Estimated by a model fitted to DFT

When an ErMg(100) [Pm-3m]/HZO(001) [P2$_1$] [ferroelectric hafnia (100)] junction is calculated with ML-estimated r²SCAN+rVV10 (remark: this method failed a lab check: work of separation), the work of separation is 3.2 J/m². When Fd-3m MgAl2O4(110) on Fm-3m Li3Sb(110) is calculated with ML-estimated r²SCAN+rVV10, the work of separation is 1.3 J/m². We ran ML-estimated r²SCAN+rVV10 on Im-3m Li(110) on Pm-3m LaAlO3(110) (remark: this method failed a lab check: work of separation) and found that its work of separation is 1.5 J/m². When a CaSnF$_6$(01-12) [R-3]/magnesium titanate (0001) [R-3] junction is calculated with ML-estimated r²SCAN+rVV10, the work of separation is 0.6 J/m². When a Zr$_3$O(10-11) [R-3c]/molybdenum dioxide (001) [P4$_2$/mnm] junction is calculated with ML-estimated r²SCAN+rVV10, the work of separation is 3.7 J/m². We ran ML-estimated r²SCAN+rVV10 on a copper gallium sulfide (101) [I-42d]/hafnium triselenide (001) [P2$_1$/m] junction and found that its work of separation is 0.3 J/m². We ran ML-estimated r²SCAN+rVV10 on the platinum(001)/B-terminated dimolybdenum boride (001) interface (remark: this method has passed no lab check, and failed one on pairs that react) and found that its work of separation is 5 J/m². When the lead(111)/magnesium silicon nitride (100) interface is calculated with ML-estimated r²SCAN+rVV10 (remark: this method failed its lab check), the work of separation is 1 J/m². When a ScRh$_3$(100) [Pm-3m]/boron nitride (0001) [P6$_3$/mmc] junction is calculated with ML-estimated r²SCAN+rVV10 (remark: this method failed a lab check: work of separation), the work of separation is 0.9 J/m². We ran ML-estimated r²SCAN+rVV10 on an InGaO$_3$(0001) [P6$_3$/mmc]/GST124(0001) [R-3m] junction and found that its work of separation is 0.3 J/m². We ran ML-estimated r²SCAN+rVV10 on the nickel(001)/lanthanum oxyorthosilicate (−101) interface (remark: this method failed a lab check: a work of adhesion's change between two substrates) and found that its work of separation is 1.5 J/m². We ran ML-estimated r²SCAN+rVV10 on a Ta$_2$GaC(0001) [P6$_3$/mmc]/rhodium trifluoride (0001) [R-3c] junction (remark: this method failed a lab check: work of separation) and found that its work of separation is 5 J/m².